Rough figures, taken from calculations and perturbed at random.

The predicted pairing energy (energy cost of separating the pair) for neutral defects for a N substitutional on O neighboring a N substitutional on O in alpha-Al2O3, using approximate hybrid DFT (HSE06), is about 1.81 eV.
The approximate hybrid DFT (HSE06) value of the 3D migration energy barrier E_m for Pt migration by the interstitial mechanism in C (Fd-3m, diamond-cubic, charge 0) is 4.7 eV.
Note on a F substitutional on O neighboring a Hf substitutional on Si in alpha-quartz SiO2: pairing energy (energy cost of separating the pair) for F_O• + Hf_Si× → (F_O–Hf_Si)• with approximate DFT (r2SCAN) is 1.17 eV.
Method: approximate r2SCAN (Ansatz, on VASP's structure, k points: 4); property: ΔSBH for electrons; structure: the Sb-doped a-Ti0.33Si0.67/Si contact (sample 4, dopant on Si site 13 in the film, coordination 5 Ti + 4 Si); value: -0.10 eV.
Within approximate hybrid DFT (HSE06), the pairing energy (energy cost of separating the pair) for Fermi level at the host's own trapped hole's level for a Sc substitutional on Zr neighboring a Ta substitutional on Zr in monoclinic ZrO2 (remark: the host may rearrange around Sc_Zr(+1)) comes to about 0.0 eV.
According to approximate r2SCAN+rVV10, the rigid work of separation for ML WSSe (Se side down) on a cobalt(10-10) electrode equals 0.48 J/m².
The approximate DFT (r2SCAN) prediction for the metastable (5+/4+) transition level above the valence band of a N substitutional on O neighboring a Zr substitutional on Sc in cubic Sc2O3 (Ia-3) (remark: N_O–Zr_Sc(+5) has rearranged away from the named sites; N_O–Zr_Sc(+5) may not be converged) is about 0.88 eV.
In this work, the most negative segregation energy for Pt in the Al matrix (T = 500 K) at the approximate DFT (r2SCAN) level is -0.77 eV.
With approximate DFT (r2SCAN), the interface segregation energy E_seg with respect to bulk Si for C in place of Ge or Si at the interface of Si0.75Ge0.25 on Si(110) (0.6×10¹⁴ per cm²) (remark: the alloy is an ordered stand-in) is about -0.10 eV.
Question: For Sb_Ge or Sb_Si at the interface between Si and the Si0.75Ge0.25(001) substrate (0.83 × 10¹⁴ atoms per square centimeter) (remark: the alloy is an ordered stand-in), what is the interfacial segregation energy relative to bulk Si0.75Ge0.25 in approximate DFT (r2SCAN)? Answer: 0.05 eV.
In the approximate r2SCAN+rVV10 with HSE06 band edges description of R-3c Al2O3(0001) on F-43m CdS(111)A, the conduction band discontinuity ΔE_c (positive if higher in Al2O3) is about 4.6 eV.
Applied to a P substitutional on Si neighboring a Si monovacancy in zinc-blende SiGe (chemically ordered alloy) (remark: P_Si–v_Si can rearrange into a lower defect; P_Si(+1) can rearrange into a lower defect), approximate hybrid DFT (HSE06) gives the pairing energy (energy cost of separating the pair) for neutral defects as about 0.85 eV.
If you need the rigid work of separation for ML antimonene on a titanium nitride (100) electrode, approximate r2SCAN+rVV10 gives 0.32 J/m².
